1. hexagonal Ru [P6_3/mmc, hexagonal], Mn at infinite dilution: ML-DFT-r2SCAN ΔH_sol (elemental solute reference) 0.14 eV
2. Hf4Sc2TiN6 [I4/m], (001) surface: ML-DFT-r2SCAN work function 2.34 eV
3. monoclinic AgCuK4Sb2(010) surface [Cm, monoclinic], from the bulk band edges: ML-DFT-HSE06 VBM depth below vacuum 2.83 eV
4. AlSb3(PO4)6 [R3]: ML-DFT-r2SCAN bulk modulus B 77 GPa
5. BAs [F-43m], interstitial H: ML-DFT-HSE06 (remark: further charges may be stable) (0/+1) charge transition level above the VBM 0.73 eV
6. trigonal MgRh8Sc3(0001) surface [P3m1, trigonal]: ML-DFT-r2SCAN work function 3.65 eV
7. trigonal CrF6MgRb [P312, trigonal]: ML-DFT-HSE06 predicted band gap E_g 5.97 eV
8. tetragonal B2CaIrPd [I-4m2, tetragonal]: ML-DFT-r2SCAN predicted band gap E_g 0.00 eV
9. AlVO4 [C222]: ML-DFT-HSE06 ion-clamped dielectric constant 2.51
10. SnS2 [Fd-3m], (111) surface: ML-RPBE H adsorption energy (RPBE) -0.20 eV
11. BL Al2S3: ML-r2SCAN+rVV10 (remark: this method failed a lab check) work of adhesion (W_ad) 0.322 J/m2
12. non-crystalline Hf0.49B0.42Li0.05P0.04O1.735: ML-r2SCAN+rVV10 (remark: a learned potential made the glass) dens. 6.17 g/cm3
13. MoSSe monolayer (Se side down) supported on Ti(11-20): ML-r2SCAN+rVV10 work per unit area to rigidly separate the interface 3.10 J/m2
14. Lu2SbC [R-3m]: ML-DFT-r2SCAN predicted band gap E_g 0.00 eV
15. tetragonal Gd2BiO2(103) on a cubic ScAs(100) substrate: ML-r2SCAN+rVV10 (remark: this method failed a lab check) ideal work of separation (W_sep) 1.12 J/m2
16. tetragonal Ag5CaZr [P4/mmm, tetragonal]: ML-DFT-r2SCAN predicted band gap E_g 0.00 eV
17. cubic SrF2(111) grown on cubic Na2S(111): ML-r2SCAN+rVV10 with HSE06 band edges valence band offset ΔE_v (positive if lower in Na2S) -4.43 eV
18. orthorhombic Ag2S4SnSr [I222, orthorhombic]: ML-DFT-r2SCAN (remark: without LO-TO splitting) ω_max(Γ) 349 1/cm
19. Zr2GeO2 [P-1]: ML-DFT-r2SCAN ΔE_f -2.49 eV atom⁻¹
20. monoclinic O9P2Sr2V [C2/c, monoclinic]: ML-r2SCAN+U (remark: without LO-TO splitting) ω_max(Γ) 1157 1/cm
21. orthorhombic Cr2MgO6 [Amm2, orthorhombic]: ML-DFT-HSE06 ion-clamped dielectric constant 3.07
22. tetragonal NbO2 [I4_1/a, tetragonal], Ba_O: ML-DD-RSH-CAM (remark: further charges may be stable) (0/+1) charge transition level above the VBM 1.07 eV
23. non-crystalline Zr0.66Pb0.34O1.66: ML-r2SCAN+rVV10 (remark: a learned potential made the glass) dens. 6.42 g/cm3
24. Yb3Ge5 in contact with BP(001): ML-DFT-r2SCAN interfacial energy σ 0.80 J/m2
25. orthorhombic BBi2GaMg2S4Se4 [P2_12_12, orthorhombic], Mg_S: ML-r2SCAN with HSE06 band edges (remark: further charges may be stable) (-1/0) charge transition level above the VBM 1.89 eV
26. In0.375Al0.625Sb/In0.125Al0.3125Ga0.5625As0.8125P0.1875 on GaAs0.5P0.5(001): ML-HSE06 + spin-orbit coupling (remark: this method failed a lab check) valence band offset ΔE_v (positive if lower in In0.125Al0.3125Ga0.5625As0.8125P0.1875) 1.26 eV
27. orthorhombic BaCu2Se2, Zn_Cu, in the growth that favours it most: ML-r2SCAN with HSE06 band edges (remark: further charges may be stable) E_form (E_F at midgap) 1.15 eV
28. Cs2AmNb2O7 [Cmcm]: ML-DFT-r2SCAN bulk modulus B 68 GPa
29. monoclinic S2SbTl [C2/c, monoclinic]: ML-r2SCANh (remark: without LO-TO splitting) ω_max(Γ) 323 1/cm
30. tetragonal Bi8La4Ni3(001) surface [P-4m2, tetragonal]: ML-DFT-r2SCAN surface energy σ 0.73 J/m2
31. non-crystalline Si0.64Zr0.36O2: ML-DFT-r2SCAN (remark: a learned potential made the glass) ε(0) 7.8
32. NaHoF4 [I4/mcm], F vacancy: ML-DD-RSH-CAM (remark: further charges may be stable; 4f levels left out) (-1/0) charge transition level above the VBM 9.34 eV